Estimates, from a fitted model

Columns: ML-estimated volume per atom [Å³]; ML-estimated bulk modulus B [GPa]
cubic manganese disilicide (MnSi₂) (Fd-3m): 12.41 152
orthorhombic Cu₂O₂SiTe (Imm2): 15.71 72
Br₁₀In₁₂O: 31.3 19.6
Eu₃S₅Si: 24.0 51
Ag₄Cl₄Gd₂V: 21.9 55
Fe₃P₀.₆S₀.₄: 11.88 153
IrO₈Sr₄Ta: 14.08 130
Ba₆F₄H₁₈O₂P₂Ti: 14.06 28.9